Estimates, from a fitted model

Table. ML-estimated highest phonon frequency [cm⁻¹].
GaN₀.₇₅Sb₀.₂₅ | 628
S₂LiIO₆ | 1290
Ca₂ScFeO₅ | 724
Rb2AgBiCl6 | 276
Ca₃Ti₂SnO₉ | 783
Cl₈ITa | 436
CaLa₂NiO₅ | 744
Cl6Cs2Hf0.99Re0.01 | 320